film of Si0.8La0.2O1.38N0.35 on 4H-SiC
functional: ML-r2SCAN with hybrid band edges
remark: a learned potential made the glass; this method failed a lab check
electron barrier: 2.25 eV

film of Tb0.9Sn0.1O1.55 on WS2 monolayer
functional: ML-r2SCAN with hybrid band edges
remark: a learned potential made the glass; this method failed a lab check; 4f levels left out
electron barrier: 2.59 eV